Surrogate-model predictions

P4<sub>2</sub>/mnm ZnF<sub>2</sub>(101) on a Pnma LaGaO<sub>3</sub>(110) substrate; ML-estimated r²SCAN+rVV10; work per unit area to separate the interface into two free surfaces 1.6 J m⁻²
Pm-3m HfRu(100) on a Pa-3 CuS<sub>2</sub>(100) substrate; ML-estimated r²SCAN+rVV10; work per unit area to separate the interface into two free surfaces 4.6 J m⁻²